According to ML-r²SCAN+rVV10, a-Zr0.5Al0.25Hf0.25OxNy (N/(N+O) = 0.56) (remark: a learned potential made the glass) has a density of 6.32 g/cm³. At the ML-r2SCAN level, Co25Hf8Mn67 metallic glass (remark: a learned potential made the glass) shows a density of 7.71 g/cm³. At the ML-r²SCAN+rVV10 level, a-Ta0.83Zr0.17O2.415 (remark: a learned potential made the glass) shows a density of 7.27 g/cm³. According to ML-r2SCAN, amorphous B84La16 (remark: a learned potential made the glass) has a density of 5.36 g/cm³.